Approximate values: calculated results with some random noise added.

For the Hᵢ–O_{C} center in zinc-blende carborundum, the approximate HSE06 E_b (positive if bound) for neutral pair from neutral constituents is about 2.99 eV.
Here the E_b (positive if bound) for neutral pair from neutral constituents for the P_{Si}–P_{Si} center in 3C-carborundum is given by approximate HSE06 as about -0.20 eV.
For Cu on Ga's site next to a vacancy of As in zinc-blende GaAs (F-43m) (remark: v_As can rearrange into a lower defect), the E_b (positive if bound) for neutral pair from neutral constituents at the approximate HSE06 level of theory is about 1.22 eV.
With the approximate HSE06 functional, the E_b (positive if bound) for neutral pair from neutral constituents for Al on Ti's site next to interstitial H in tetragonal SrTiO3 (I4/mcm) (remark: sensitive to the host's soft mode; the perfect host can distort, which the reference lacks) works out to 2.92 eV.
With the approximate HSE06 functional, the E_b (positive if bound) for neutral pair from neutral constituents for the Hᵢ–V_{O} center in monoclinic zirconium oxide (remark: the atom fills the vacancy) works out to about 2.38 eV.
The approximate HSE06 result for the E_b (positive if bound) for neutral pair from neutral constituents of the Sr_{La}–N_{O} center in hexagonal lanthanum(III) oxide (remark: the host may rearrange around N_O–Sr_La(0)) is 1.38 eV.
Property: E_b (positive if bound) for neutral pair from neutral constituents; system: the Liᵢ–Mg_{Ga} center in GaN (gallium(III) nitride); approximate HSE06 value: 4.05 eV.
What does approximate HSE06 give for the E_b (positive if bound) for neutral pair from neutral constituents of Ga on Sn's site next to Ga on Sn's site in α-SnO (P4/nmm)? 0.66 eV.
The E_b (positive if bound) for neutral pair from neutral constituents that approximate HSE06 assigns to the V_{O}–Cl_{O} center in monoclinic zirconium oxide (P2₁/c) is about -0.08 eV.
Approximate HSE06 | the V_{Y}–Zr_{Y} center in C-type yttrium(III) oxide | E_b (positive if bound) for neutral pair from neutral constituents | 3.40 eV
With the approximate HSE06 functional, the E_b (positive if bound) for neutral pair from neutral constituents for Be on Ga's site next to interstitial F in wurtzite GaN (P63mc) (remark: Be_Ga–F_i can rearrange into a lower defect; F_i can rearrange into a lower defect) works out to 2.1 eV.
The approximate HSE06 data give the E_b (positive if bound) for neutral pair from neutral constituents for the B_{N}–Al_{B} center in hexagonal boron nitride as about 0.27 eV.
Applied to Mg on Ga's site next to S on N's site in wurtzite GaN (P63mc), approximate HSE06 gives the E_b (positive if bound) for neutral pair from neutral constituents as 3.9 eV.
In the approximate HSE06 description of the C_{Si}–B_{Ge} center in zinc-blende Si₀.₅Ge₀.₅ (ordered alloy phase) (remark: B_Ge–C_Si(-1) can rearrange into a lower defect; C_Si(0) can rearrange into a lower defect), the E_b (positive if bound) for neutral pair from neutral constituents is about -0.9 eV.
Using approximate HSE06, we find that the E_b (positive if bound) for neutral pair from neutral constituents for the Si_{B}–O_{N} center in c-boron nitride is about 2.50 eV.
